Task: estimate the ML-r2SCAN result for tetragonal TlTbTe4 (No. 125) (at T = 300 K).
Answer: isotopically pure lattice thermal conductivity 0.62 W/(m K)

Task: estimate the ML-r2SCAN result for monoclinic Sr5B4O10F2 (No. 15) (at T = 300 K).
Answer: isotopically pure lattice thermal conductivity 1.00 W/(m K)

Task: estimate the ML-r2SCAN result for monoclinic LuCuSe2 (No. 14) (at T = 300 K).
Answer: isotopically pure lattice thermal conductivity 1.43 W/(m K)

Task: estimate the ML-r2SCAN result for trigonal Cs6Na3Nb3Se13 (No. 164) (at T = 300 K).
Answer: isotopically pure lattice thermal conductivity 0.300 W/(m K)

Task: estimate the ML-r2SCAN+rVV10 result for rhombohedral Cs4ZnHgGe2Te8 (No. 146).
Answer: mean lattice thermal conductivity with one isotope of each element at 300 K by the Boltzmann equation in r2SCAN 0.240 W/(m K)

Task: estimate the ML-r2SCAN result for Cu2(AsO4)F (P3m1) (at 300 K).
Answer: isotopically pure lattice thermal conductivity 2.59 W/(m K)

Task: estimate the ML-r2SCAN result for tetragonal Hf4O5N2 (No. 108) (at T = 300 K).
Answer: isotopically pure lattice thermal conductivity 6.9 W/(m K)

Q: What does ML-r2SCAN give for orthorhombic BaBO3 (No. 62) (at T = 300 K)?
A: The isotopically pure lattice thermal conductivity is 1.93 W/(m K).

Task: estimate the ML-r2SCAN result for orthorhombic Al2RhO5 (No. 58) (at T = 300 K).
Answer: isotopically pure lattice thermal conductivity 15.8 W/(m K)

Task: estimate the ML-r2SCAN+U result for monoclinic K3Cu2NiF9 (No. 5) (at T = 300 K).
Answer: isotopically pure lattice thermal conductivity 1.37 W/(m K)

Task: estimate the ML-r2SCAN result for triclinic Hf3TiSn4O12 (No. 2) (at T = 300 K).
Answer: isotopically pure lattice thermal conductivity 2.84 W/(m K)

Task: estimate the ML-r2SCAN result for tetragonal Sr3Ca3Sc2N6 (No. 123) (temperature: 300).
Answer: mean lattice thermal conductivity with one isotope of each element at 300 K by the Boltzmann equation in r2SCAN 3.05 W/(m K)

Q: What does ML-r2SCAN give for monoclinic Ca2Be7Cu2Sn3Te14 (No. 12)?
A: The mean lattice thermal conductivity with one isotope of each element at 300 K by the Boltzmann equation in r2SCAN is 0.97 W/(m K).

Q: What does ML-r2SCAN give for triclinic Sr3Zn3Ga7AsO18 (No. 2)?
A: The mean lattice thermal conductivity with one isotope of each element at 300 K by the Boltzmann equation in r2SCAN is 2.34 W/(m K).

Q: What does ML-r2SCAN give for orthorhombic Ca5Al2Ge2N8 (No. 60) (at T = 300 K)?
A: The isotopically pure lattice thermal conductivity is 4.0 W/(m K).

Task: estimate the ML-r2SCAN+U result for monoclinic YGaSb2O8 (No. 4) (at T = 300 K).
Answer: isotopically pure lattice thermal conductivity 8.2 W/(m K)